Estimates for ideal, clean interfaces

Calculations on a cubic NdZn (110)/orthorhombic FeAs2 (010) stack with ML-estimated r²SCAN+rVV10 (remark: this method failed a lab check: work of separation) yield an ideal work of separation (W_sep) of 2.08 J/m2.
Calculations on a hexagonal MoTe2 (0001)/cubic CdSe (110) stack with ML-estimated r²SCAN+rVV10 yield an ideal work of separation (W_sep) of 0.26 J/m2.
With ML-estimated r²SCAN+rVV10, we obtain for a trigonal SnS2 (0001)/hexagonal Zr2N2S (0001) stack an ideal work of separation (W_sep) of 0.62 J/m2.
Calculations on a monoclinic TaSb2 (001)/orthorhombic PtSi (011) stack with ML-estimated r²SCAN+rVV10 yield an ideal work of separation (W_sep) of 2.65 J/m2.
With ML-estimated r²SCAN+rVV10, we obtain for a tetragonal Ti2N (110)/TiO2 (100) (P4_2/mnm) stack (remark: this method failed a lab check: work of separation) an ideal work of separation (W_sep) of 2.91 J/m2.
With ML-estimated r²SCAN+rVV10, we obtain for P42/mnm GeO2(110) on Fm-3m PbTe(110) an ideal work of separation (W_sep) of 0.68 J/m2.
With ML-estimated r²SCAN+rVV10, we obtain for a cubic ScSb (100)/cubic BaO (100) stack (remark: this method failed a lab check: work of separation) an ideal work of separation (W_sep) of 0.55 J/m2.
With ML-estimated r²SCAN+rVV10, we obtain for an orthorhombic Ti3B4 (001)/cubic LuMg (111) stack an ideal work of separation (W_sep) of 2.34 J/m2.
With ML-estimated r²SCAN+rVV10, we obtain for P-3m1 Ti2O(01-11) on F-43m AlSb(110) (remark: this method failed a lab check: work of separation) an ideal work of separation (W_sep) of 1.6 J/m2.
Calculations on a cubic Pt (100)/hexagonal Ti2InN (0001) stack with ML-estimated r²SCAN+rVV10 yield an ideal work of separation (W_sep) of 6.96 J/m2.
With ML-estimated r²SCAN+rVV10, we obtain for Pm-3m TiTc(110) on I41/amd WB(112) an ideal work of separation (W_sep) of 5.21 J/m2.
Calculations on a cubic HfMo2 (110)/cubic LuIr2 (100) stack with ML-estimated r²SCAN+rVV10 yield an ideal work of separation (W_sep) of 4.84 J/m2.
Calculations on a rhombohedral LaAlO3 (01-12)/cubic LuN (100) stack with ML-estimated r²SCAN+rVV10 yield an ideal work of separation (W_sep) of 1 J/m2.
With ML-estimated r²SCAN+rVV10, we obtain for a hexagonal Ti5Si3 (10-10)/hexagonal CdS (11-20) stack (remark: this method failed a lab check: work of separation) an ideal work of separation (W_sep) of 2.33 J/m2.
With ML-estimated r²SCAN+rVV10, we obtain for a trigonal Sc2C (10-10)/cubic Co2FeAl (110) stack an ideal work of separation (W_sep) of 2.41 J/m2.
Calculations on I-42d AgAlTe2(110) on Immm Rb2PtS2(001) with ML-estimated r²SCAN+rVV10 yield an ideal work of separation (W_sep) of 0.3 J/m2.
Calculations on an orthorhombic BaAg2 (112)/orthorhombic FeAl3Si2 (110) stack with ML-estimated r²SCAN+rVV10 yield an ideal work of separation (W_sep) of 1.73 J/m2.
Calculations on a tetragonal HfO2 (101)/trigonal PtS2 (0001) stack with ML-estimated r²SCAN+rVV10 yield an ideal work of separation (W_sep) of 0.64 J/m2.
Calculations on P-43n Ag3PO4(110) on Imma Zn2SnO4(010) [spinel (110)] with ML-estimated r²SCAN+rVV10 yield an ideal work of separation (W_sep) of 1.69 J/m2.
With ML-estimated r²SCAN+rVV10, we obtain for P21/m PbTi3O7(001) on R-3m Ba2PCl(10-14) an ideal work of separation (W_sep) of 1.03 J/m2.
Calculations on an orthorhombic Cr3C2 (101)/tetragonal CuAlSe2 (101) stack with ML-estimated r²SCAN+rVV10 (remark: this method failed a lab check: work of separation) yield an ideal work of separation (W_sep) of 1.89 J/m2.
With ML-estimated r²SCAN+rVV10, we obtain for R-3m B6O(01-12) on Fm-3m RbI(100) an ideal work of separation (W_sep) of 0.56 J/m2.
With ML-estimated r²SCAN+rVV10, we obtain for a tetragonal Mo2N (001)/tetragonal Sr2Nb5O9 (001) stack an ideal work of separation (W_sep) of 2.91 J/m2.
With ML-estimated r²SCAN+rVV10, we obtain for a hexagonal Mg (10-10)/orthorhombic Pd7Se4 (110) stack an ideal work of separation (W_sep) of 2.73 J/m2.